Approximate values from a learned model for known or invented materials.

We ran ML-HSE06 + spin-orbit coupling on the CdS/AlSb₀.₇₅As₀.₂₅ interface (substrate: InAs₀.₇₅P₀.₂₅(001)) (remark: this method failed a lab check) and found that its conduction-band edge of AlAs₀.₂₅Sb₀.₇₅ above that of CdS is 1.07 eV. When amorphous Ti55Sc27Sr9Ta9 oxide is calculated with ML-r2SCAN+rVV10 (remark: a learned potential made the glass), the energy of formation is -3.44 eV atom⁻¹. We ran ML-r2SCAN meta-GGA on Ca2Sm4ZnGe3 (space group P-4m2) and found that its K0 is 54 GPa. We ran ML-r2SCAN+U on BKNiO₃ (space group P2₁3) and found that its estimated band gap is 3.70 eV. When CaMg₆P₂ (space group P4/mmm) is calculated with ML-r2SCAN meta-GGA, the modulus of rigidity (G) is 27.0 GPa. We ran an ML model of a dielectric-dependent hybrid + spin-orbit coupling on the Ca₀.₅Sr₀.₅HfO₃/Ag₀.₅K₀.₅SbO₃ interface (substrate: Sr₀.₅Ca₀.₅HfO₃(001)) (remark: this method failed a lab check) and found that its valence-band edge of Sr₀.₅Ca₀.₅HfO₃ above that of K₀.₅Ag₀.₅SbO₃ is -0.92 eV. We ran ML-r2SCAN+rVV10 on a (001) slab of ordered PdTe₁.₅S₀.₅ (space group P2₁) and found that its vacuum work function is 4.86 eV. We ran ML-r2SCAN+rVV10 with HSE06 band edges on the Zn (101̄0)–single-layer ZrSe₃ interface (remark: this method failed a lab check) and found that its barrier height ΦBn is 0.38 eV. When a (010) slab of IrNbO₆Sr₂ (space group C2/m) is calculated with ML-r2SCAN meta-GGA, the surface energy σ is 1.57 J m-2. When amorphous SiO2/HfO2 with an oxide layer of 75% Lu and 25% Sm is calculated with ML-r2SCAN meta-GGA (remark: a learned potential made the glass; this method failed a lab check; the HfO2 is largely crystalline), the Vt shift is -0.300 V. When largely disordered BeIr/a-HfO₂ is calculated with ML-r2SCAN meta-GGA (remark: a learned potential made the glass; this method failed a lab check), the Φm,eff is 4.34 eV. We ran ML-r2SCAN+rVV10 with HSE06 band edges on Li₃Sb (110) contacted by LuIr₂ (100), lattice match 2 (remark: this method failed a lab check) and found that its barrier height ΦBn is 0.61 eV.